Estimates from a network trained on simulations for possibly hypothetical materials (not simulated directly):

When monoclinic Y2Ga2Sn3 in C2/m is calculated with ML-r²SCAN, quasi-harmonic to first order, the α_V/3 at 300 K (r2SCAN) is 14 ppm/K.
We ran ML-r²SCAN, quasi-harmonic to first order on trigonal InSi2P4Os4Pt7 in P-3m1 and found that its α_V/3 at 300 K (r2SCAN) is 7 ppm/K.
We ran ML-r²SCAN on tetragonal Li5PS in P4/mmm and found that its orientation-averaged linear expansion coefficient α(300 K) is 29 ppm/K.
When orthorhombic Fe3B in Pnma is calculated with ML-r²SCAN, the orientation-averaged linear expansion coefficient α(300 K) is 10 ppm/K.
We ran ML-r²SCAN, quasi-harmonic to first order on VZn in P-6m2 and found that its α_V/3 at 300 K (r2SCAN) is 13 ppm/K.
When hexagonal Mn3Ga9Si in P6_3/mmc is calculated with ML-r²SCAN, the orientation-averaged linear expansion coefficient α(300 K) is 18 ppm/K.
We ran ML-r²SCAN, quasi-harmonic to first order on cubic Ti4Au23 in Pm-3n and found that its α_V/3 at 300 K (r2SCAN) is 15 ppm/K.
We ran ML-r²SCAN, quasi-harmonic to first order on monoclinic Ti3Mo2Zr3N2 in P2/m and found that its α_V/3 at 300 K (r2SCAN) is 6 ppm/K.